Machine-learning estimates, not calculations

Task: estimate the estimated hybrid DFT (HSE06) result for Mo on Si's site next to interstitial Na in diamond cubic Si (Fd-3m) (remark: shallow levels aren't counted).
Answer: donor level (0/1+) above E_v 1.13 eV

Q: What does ML-predicted hybrid DFT (HSE06) give for Ga on Zr's site next to In on Zr's site in monoclinic ZrO2 (P21/c) (remark: shallow levels aren't counted)?
A: The donor level (0/1+) above E_v is 0.42 eV.

Q: What does estimated hybrid DFT (HSE06) give for Feᵢ-C_O in monoclinic HfO₂ (No. 14) (remark: shallow levels aren't counted)?
A: The acceptor level (1-/0) above E_v is 3.57 eV.

Q: What does estimated hybrid DFT (HSE06) give for Ta_Al-N_O in theta-Al₂O₃ (remark: shallow levels aren't counted)?
A: The triple donor level (2+/3+) above E_v is 0.14 eV.

Q: What does estimated hybrid DFT (HSE06) give for Niᵢ-V_Si in 4H-SiC (No. 186) (remark: shallow levels aren't counted)?
A: The triple acceptor level (3-/2-) above E_v is 3.09 eV.

Task: estimate the estimated hybrid DFT (HSE06) result for W_Al-As_Al in rhombohedral LaAlO₃ (remark: shallow levels aren't counted).
Answer: double acceptor level (2-/1-) above E_v 4.77 eV

Q: What does ML-predicted hybrid DFT (HSE06) give for Hf on Al's site next to interstitial Be in wurtzite AlN (P63mc) (remark: shallow levels aren't counted)?
A: The acceptor level (1-/0) above E_v is 5.28 eV.

Task: estimate the surrogate hybrid DFT (HSE06) result for Mo on Zn's site next to Y on Zn's site in wurtzite ZnO (P63mc) (remark: shallow levels aren't counted).
Answer: double donor level (1+/2+) above E_v 2.27 eV